MgSiP2 (I-42d), point defect Ge_P by ML-HSE06 (remark: further charges may be stable) -> (0/1-) CTL above the VBM 1.20 eV
GeO2 (P3121), Cr on Ge's site by ML-r2SCAN with HSE06 band edges (remark: further charges may be stable) -> (0/1-) CTL above the VBM 4.92 eV
YAl7N8 (Cm), point defect Zr_Y by ML-HSE06 (remark: further charges may be stable) -> (0/1-) CTL above the VBM 4.57 eV
Hf3O3N2 (Cmcm), Gd on Hf's site by ML-DD-RSH-CAM (remark: further charges may be stable; 4f levels left out) -> (0/1-) CTL above the VBM 0.78 eV
vacancy-ordered layered perovskite Cs3Bi2Br9, point defect Pb_Bi by ML-HSE06 (remark: further charges may be stable) -> (0/1-) CTL above the VBM 0.85 eV
MgGa2GeN4 (I-42m), Te on Mg's site by ML-HSE06 (remark: further charges may be stable) -> (0/1-) CTL above the VBM 3.28 eV
ZnSnAsP (I212121), N on As's site by ML-HSE06 (remark: further charges may be stable) -> (0/1-) CTL above the VBM 1.26 eV
TlGeS2 (Pnma), point defect Bi_S by ML-HSE06 (remark: further charges may be stable) -> (0/1-) CTL above the VBM 1.06 eV
MgHgSn2As4 (I-4), Al on Sn's site by ML-HSE06 (remark: further charges may be stable) -> (0/1-) CTL above the VBM 0.01 eV
K3VO3S (P2_1/m), point defect N_O by ML-HSE06 (remark: further charges may be stable) -> (0/1-) CTL above the VBM 1.78 eV
AgGaGeS4 (I-4), point defect N_S by ML-HSE06 (remark: further charges may be stable) -> (0/1-) CTL above the VBM 0.98 eV
K2TiAs2 (Ibam), As vacancy by ML-HSE06 (remark: further charges may be stable) -> (0/1-) CTL above the VBM 1.25 eV